# ML estimates for known or invented materials (not simulated directly)

When TiSi5 (Cmmm) is calculated with ML-r²SCAN, the volume-normalized absorption cross section of a small nanosphere in water (400–700 nm) is 8.8 μm²/μm³.

We ran ML-r²SCAN on Ce$_{3}$Nb$_{3}$Pt$_{4}$Au (Pm-3n, No. 223) and found that its Poisson ratio (ν) is 0.36.

We ran ML-r2SCAN+rVV10 on amorphous Zr52Y35La13 oxide (remark: a learned potential made the glass) and found that its average bond length d$_{avg}$ is 2.24 angstrom.

When YZnAl4 (Pmma) is calculated with ML-r²SCAN, the DOS(E$_{F}$) (with SOC) is 0.40 per eV per atom.